Surrogate-model predictions

cubic Y2O3 in Ia-3, S on the O site paired with an O atom at an interstitial site / ML-predicted HSE06 (remark: shallow levels aren't counted) / transition level above valence band (+4/+2) 0.6 eV
monoclinic ZrO2, complex of a single Ta atom replacing Zr and one In atom in place of a host Zr atom at nearest-neighbour separation / surrogate HSE06 (remark: shallow levels aren't counted) / transition level above valence band (+2/+1) 0.28 eV
CuAu-I ordered InGaAs2 in P-4m2, Sn substituting for Ga immediately neighbouring Ag occupying one Ga site, an ordered alloy / estimated HSE06 (remark: shallow levels aren't counted) / position of the 0/-1 level above the VBM 0.18 eV
2H-WSe2, complex of Be substituting for W and a Ta_W substitution / ML-predicted HSE06 (remark: shallow levels aren't counted) / E(-2/-3) − E_VBM 1.2 eV
4H-SiC, germanium on the silicon site next to interstitial chromium / estimated HSE06 (remark: shallow levels aren't counted) / transition level for +1/0 relative to the VBM 2.43 eV
zinc-blende CdTe, As_Te-Mg_Cd complex / surrogate HSE06 (remark: shallow levels aren't counted) / location of ε(+1/-1) above the valence band edge 0.25 eV
c-BN, Ge on the B sublattice adjacent to the C_B substitutional defect / surrogate HSE06 (remark: shallow levels aren't counted) / (0/-2) level measured from the valence band maximum 5.71 eV
periclase (MgO), one Ge atom in place of a host Mg atom and one Ga atom in place of a host Mg atom on neighbouring sites / ML-estimated HSE06 (remark: shallow levels aren't counted) / transition level above valence band (-2/-3) 6.36 eV
zinc-blende GaAs, Cu on the Ga sublattice paired with interstitial Cr at nearest-neighbour distance / ML-predicted HSE06 (remark: shallow levels aren't counted) / thermodynamic charge transition level (0/-1) from the valence band 0.81 eV
ferroelectric orthorhombic HfO2, As on Hf's site next to Si on Hf's site / ML-HSE06 (remark: shallow levels aren't counted) / transition level for -1/-3 relative to the VBM 4.8 eV
wurtzite AlN, O on N's site next to Zr on Al's site / ML-predicted HSE06 (remark: shallow levels aren't counted) / -1/-2 thermodynamic level (from VBM) 5.32 eV
wurtzite GaN, Be_Ga-Na_Ga pair / ML-HSE06 (remark: shallow levels aren't counted) / transition level for 0/-1 relative to the VBM 0.95 eV
crystalline InGaZnO4, with Ga and Zn ordered in rows, nearest-neighbour pair of Ga substituting for Zn and Mg occupying one Ga site / ML-predicted HSE06 (remark: shallow levels aren't counted) / (+1/0) level measured from the valence band maximum 0.05 eV
α-Al2O3 in R-3c, carbon substituting for aluminum beside substitutional silver on the aluminum sublattice / ML-estimated HSE06 (remark: shallow levels aren't counted) / E(-2/-3) − E_VBM 5.79 eV
β-Ga2O3, complex of niobium at a gallium site and tellurium on the oxygen site / ML-HSE06 (remark: shallow levels aren't counted) / +6/+4 thermodynamic level (from VBM) 0.44 eV
diamond (C), Ge-on-C substitution in the first coordination shell of one Ga atom in place of a host C atom / surrogate HSE06 (remark: shallow levels aren't counted) / 0/-1 ionization level above the VBM 2.81 eV
2H-MoS2 in P63/mmc, Li on Mo's site next to interstitial Cu / surrogate HSE06 (remark: shallow levels aren't counted) / transition level above valence band (0/-1) 0.3 eV
litharge-type SnO, Be occupying one Sn site in the first coordination shell of Y substituting for Sn / ML-predicted HSE06 (remark: shallow levels aren't counted) / transition level for 0/-1 relative to the VBM 0.32 eV
bixbyite In2O3 in Ia-3, Ti at a site normally held by In adjacent to Mo substituting for In / estimated HSE06 (remark: shallow levels aren't counted) / +3/+2 ionization level above the VBM 2.07 eV
low quartz (SiO2), complex of a Be atom occupying a Si site and S on the O site / surrogate HSE06 (remark: shallow levels aren't counted) / transition level above valence band (+2/+1) 1.48 eV
Si2N2O in Cmc21, nearest-neighbor pair of a missing N atom and Ge replacing a Si atom / surrogate HSE06 (remark: shallow levels aren't counted) / -2/-3 level relative to the VBM 6.05 eV
zinc-blende ZnS, one Co atom in an interstitial position and As on the Zn sublattice on neighbouring sites / ML-estimated HSE06 (remark: shallow levels aren't counted) / transition level above valence band (+3/+2) 0.02 eV
anatase TiO2 in I41/amd, one Li atom in an interstitial position and a single Ca atom replacing Ti side by side / ML-predicted HSE06 (remark: shallow levels aren't counted) / transition level above valence band (+1/-1) 1.17 eV
tetragonal SrTiO3, complex of Sn occupying one Sr site and the Ga_Ti substitutional defect at nearest-neighbour separation / ML-HSE06 (remark: shallow levels aren't counted) / transition level above valence band (+3/+1) 0.36 eV